Calculated results with some random noise added

formula & case & method & remark & result \\
\hline
4H-SiC & Ge on the Si site paired with Ti on the Si site & approximate HSE06 & - & charge-conserving binding energy for Ge_Si(0) + Ti_Si(0) → Ge_Si–Ti_Si(0) -0.5 eV \\
cuprite Cu2O & nearest-neighbor pair of Cl at an O site and Cl at an O site & approximate HSE06 & the host may rearrange around Cl_O(-1) & binding energy (positive if they attract) (Cl_O(-1) + Cl_O(0) → Cl_O–Cl_O(-1)) 1.19 eV \\